{"formula": "NaCl(100) [Fm-3m]/Bi2Se3(0001) [R-3m] junction", "xc": "ML-r2SCAN+rVV10 with HSE06 band edges", "valence offset (film less substrate) [eV]": -1.8}
{"formula": "K3TlF6", "sg": "I4/mmm", "xc": "ML-HSE06", "electronic permittivity": 2.0}
{"formula": "SH3BH3InGe2Cl6", "sg": "P1, no. 1", "xc": "ML-r2SCAN+rVV10", "shear modulus [GPa]": 4.7}
{"formula": "PdTa4Al", "sg": "P63mc", "case": "(0001) surface", "xc": "ML-r2SCAN", "surface energy [J/m2]": 2.5}
{"formula": "SrCeN2(10-14) [R-3m]/ZnGeP2(100) [I-42d] junction", "xc": "ML-r2SCAN+rVV10 with HSE06 band edges", "valence offset (film less substrate) [eV]": -0.9}
{"formula": "F-43m BN(110) on Fd-3m Si(100), fit 4", "xc": "ML-r2SCAN+rVV10 with HSE06 band edges", "valence offset (film less substrate) [eV]": -2.8}
{"formula": "Sc2MgZnS5(100) surface", "sg": "Cmc2_1, no. 36", "case": "from the bulk band edges", "xc": "ML-HSE06", "ionization energy [eV]": 6.1}
{"formula": "BaSr7Fe4Nb4O24", "sg": "P3m1", "xc": "ML-PBE0", "electronic permittivity": 4.8}